Estimated by a model fitted to DFT

Ir (111) on a Ti-terminated Ti₅Si₃ (0001) substrate by ML-predicted r2SCAN+rVV10 (remark: this method has passed no lab check, and failed one on pairs that react) => work of separation (WoS) 4.99 J/m^2
orthorhombic IrSi (101)/orthorhombic Cu₂SnTe₃ (010) interface by ML-predicted r2SCAN+rVV10 => work of interfacial separation 1.2 J/m^2
Im-3m W(110) on P63/mmc Na3As(0001) by ML-predicted r2SCAN+rVV10 (remark: this method failed a lab check: work of separation) => work of interfacial separation 1.1 J/m^2
P63/mmc Hf3Al3C5(0001) on R-3m RbLaS2(0001) by ML-predicted r2SCAN+rVV10 (remark: this method failed a lab check: work of separation) => work of interfacial separation 0.28 J/m^2
rhombohedral Pt₂Te₃ (0001)/cubic CeO₂ (111) interface by ML-predicted r2SCAN+rVV10 (remark: this method failed a lab check: work of separation) => work of interfacial separation 0.51 J/m^2
fcc Co (110)/monoclinic TaS₃ (101̄) interface by ML-predicted r2SCAN+rVV10 => work of interfacial separation 2.06 J/m^2
P-6m2 NbN(10-10) on R-3 La4Ti3O12(0001) by ML-predicted r2SCAN+rVV10 (remark: this method failed a lab check: work of separation) => work of interfacial separation 0.77 J/m^2
Cmcm TiSi2(010) on Imm2 SrSi6N8(010) by ML-predicted r2SCAN+rVV10 (remark: this method failed a lab check: work of separation) => work of interfacial separation 2.46 J/m^2